Estimated by a model fitted to DFT

Task: estimate the ML-predicted HSE06 result for the (In(Ga) + Zn(Ga)) complex in CuAu-I ordered GaInAs2 (an ordered alloy).
Answer: complex binding energy (positive means attraction) for neutral defects -0.03 eV

Q: What does estimated HSE06 give for the (Ge(Zn) + N(i)) complex in ZnGaInO4 (P2/m) (an ordered alloy)?
A: The complex binding energy (positive means attraction) for Ge(Zn)^{+2} + N(i)^{+1} ⇌ (Ge(Zn)-N(i))^{+3} is -0.8 eV.

Task: estimate the ML-HSE06 result for the (Al(Zn) + La(Zn)) complex in wurtzite ZnO (P63mc).
Answer: complex binding energy (positive means attraction) for Fermi level in the middle of the gap -0.38 eV

Task: estimate the ML-predicted HSE06 result for the (Sn(Hf) + Cr(i)) complex in monoclinic HfO2 (P21/c).
Answer: complex binding energy (positive means attraction) for Fermi level at the conduction band minimum -0.16 eV

Task: estimate the surrogate HSE06 result for P on Se's site next to P on W's site in 2H-WSe2 (P63/mmc).
Answer: complex binding energy (positive means attraction) for P(Se)^{-1} + P(W)^{+1} ⇌ (P(Se)-P(W))^{0} 0.79 eV

Q: What does estimated HSE06 give for the (Ti(Zn) + Co(i)) complex in zinc-blende ZnS (F-43m)?
A: The complex binding energy (positive means attraction) for neutral defects is 0.77 eV.

Q: What does ML-predicted HSE06 give for the (Sc(Ga) + N(i)) complex in wurtzite GaN (P63mc)?
A: The complex binding energy (positive means attraction) for Sc(Ga)^{0} + N(i)^{0} ⇌ (Sc(Ga)-N(i))^{0} is 0.52 eV.

Q: What does ML-estimated HSE06 give for the (Se(As) + Mn(i)) complex in zinc-blende GaAs?
A: The complex binding energy (positive means attraction) for Se(As)^{+1} + Mn(i)^{0} + e⁻ ⇌ (Se(As)-Mn(i))^{0} is 0.2 eV.

Task: estimate the ML-HSE06 result for the (Be(Al) + Cu(i)) complex in theta-Al2O3 (C2/m).
Answer: complex binding energy (positive means attraction) for Be(Al)^{-1} + Cu(i)^{-1} ⇌ (Be(Al)-Cu(i))^{-2} 0.1 eV

Task: estimate the ML-estimated HSE06 result for the (Hf(Y) + Mn(i)) complex in cubic Y2O3 (Ia-3).
Answer: complex binding energy (positive means attraction) for Hf(Y)^{-1} + Mn(i)^{-1} ⇌ (Hf(Y)-Mn(i))^{-2} 0.31 eV

Task: estimate the estimated HSE06 result for the (F(O) + Ga(i)) complex in monoclinic Ga2O3.
Answer: complex binding energy (positive means attraction) for neutral defects 0.32 eV

Task: estimate the surrogate HSE06 result for the (Al(Si) + Be(Si)) complex in 3C-SiC.
Answer: complex binding energy (positive means attraction) for neutral defects 0.19 eV

Task: estimate the surrogate HSE06 result for the (Li(i) + Na(i)) complex in w-AlN.
Answer: complex binding energy (positive means attraction) for Li(i)^{-1} + Na(i)^{+1} ⇌ (Li(i)-Na(i))^{0} 1.38 eV

Q: What does ML-predicted HSE06 give for the (F(O) + Sn(Zr)) complex in monoclinic ZrO2 (P21/c)?
A: The complex binding energy (positive means attraction) for F(O)^{+1} + Sn(Zr)^{-2} ⇌ (F(O)-Sn(Zr))^{-1} is 0.71 eV.

Q: What does surrogate HSE06 give for Cl on O's site next to a vacancy of O in hexagonal La2O3 (P-3m1)?
A: The complex binding energy (positive means attraction) for Cl(O)^{+1} + V(O)^{+1} ⇌ (Cl(O)-V(O))^{+2} is 0.06 eV.

Task: estimate the surrogate HSE06 result for the (C(Zr) + Sb(Hf)) complex in ZrHfO4 (Pc) (an ordered alloy).
Answer: complex binding energy (positive means attraction) for C(Zr)^{-2} + Sb(Hf)^{-1} ⇌ (C(Zr)-Sb(Hf))^{-3} 0.74 eV

Q: What does ML-predicted HSE06 give for the (Mn(Ge) + Li(i)) complex in zinc-blende SiGe (an ordered alloy)?
A: The complex binding energy (positive means attraction) for Fermi level in the middle of the gap is 0.48 eV.

Q: What does ML-HSE06 give for the (B(Ti) + Na(i)) complex in anatase (TiO2)?
A: The complex binding energy (positive means attraction) for B(Ti)^{-1} + Na(i)^{+1} ⇌ (B(Ti)-Na(i))^{0} is 0.68 eV.

Task: estimate the ML-predicted HSE06 result for the (Zn(Sn) + H(i)) complex in α-SnO (P4/nmm).
Answer: complex binding energy (positive means attraction) for Zn(Sn)^{-2} + H(i)^{+1} ⇌ (Zn(Sn)-H(i))^{-1} 0.95 eV

Task: estimate the ML-predicted HSE06 result for P on Se's site next to a vacancy of Zn in zinc-blende ZnSe (F-43m).
Answer: complex binding energy (positive means attraction) for P(Se)^{+1} + V(Zn)^{+1} ⇌ (P(Se)-V(Zn))^{+2} 1.87 eV

Task: estimate the estimated HSE06 result for the (K(Cu) + Mg(Cu)) complex in Cu2O (Pn-3m).
Answer: complex binding energy (positive means attraction) for Fermi level at the conduction band minimum -0.02 eV

Q: What does ML-predicted HSE06 give for the (Cr(i) + Sc(i)) complex in cubic Sc2O3 (Ia-3)?
A: The complex binding energy (positive means attraction) for Cr(i)^{0} + Sc(i)^{+1} ⇌ (Cr(i)-Sc(i))^{+1} is 1.2 eV.

Task: estimate the estimated HSE06 result for the (C(i) + H(i)) complex in quartz (SiO2) (P3221).
Answer: complex binding energy (positive means attraction) for C(i)^{0} + H(i)^{-1} ⇌ (C(i)-H(i))^{-1} 3.52 eV

Task: estimate the ML-HSE06 result for the (Ag(Mo) + Li(i)) complex in 2H-MoS2.
Answer: complex binding energy (positive means attraction) for Ag(Mo)^{0} + Li(i)^{+1} ⇌ (Ag(Mo)-Li(i))^{+1} 0.19 eV

Task: estimate the ML-estimated HSE06 result for Si on Ge's site next to interstitial Co in diamond-cubic Ge (Fd-3m).
Answer: complex binding energy (positive means attraction) for Si(Ge)^{0} + Co(i)^{+1} ⇌ (Si(Ge)-Co(i))^{+1} 0.04 eV

Task: estimate the estimated HSE06 result for the (O(Si) + Te(Si)) complex in diamond cubic Si.
Answer: complex binding energy (positive means attraction) for O(Si)^{0} + Te(Si)^{0} ⇌ (O(Si)-Te(Si))^{0} 2.56 eV

Task: estimate the surrogate HSE06 result for the (Ge(C) + K(i)) complex in cubic diamond (C).
Answer: complex binding energy (positive means attraction) for Ge(C)^{0} + K(i)^{+1} ⇌ (Ge(C)-K(i))^{+1} -0.18 eV

Q: What does ML-HSE06 give for the (K(i) + Na(i)) complex in zinc-blende BAs?
A: The complex binding energy (positive means attraction) for K(i)^{+1} + Na(i)^{+1} + 2 e⁻ ⇌ (K(i)-Na(i))^{0} is 0.13 eV.

Q: What does surrogate HSE06 give for I on O's site next to interstitial H in rutile GeO2 (P42/mnm)?
A: The complex binding energy (positive means attraction) for I(O)^{+1} + H(i)^{+1} + 2 e⁻ ⇌ (I(O)-H(i))^{0} is -0.12 eV.

Q: What does ML-predicted HSE06 give for Be on In's site next to Ta on In's site in bixbyite In2O3 (Ia-3)?
A: The complex binding energy (positive means attraction) for neutral defects is 2.48 eV.

Task: estimate the ML-estimated HSE06 result for the (P(Sb) + F(i)) complex in GaSb-I.
Answer: complex binding energy (positive means attraction) for P(Sb)^{0} + F(i)^{+1} ⇌ (P(Sb)-F(i))^{+1} 0.39 eV

Q: What does ML-predicted HSE06 give for C on N's site next to Cd on B's site in BN (F-43m)?
A: The complex binding energy (positive means attraction) for Fermi level at the valence band maximum is 2.08 eV.